Surrogate-model predictions

Diffusing Ga interstitials in charge state +1 in zinc-blende ZnS was studied in surrogate HSE06, where its diffusion barrier equals 1 eV.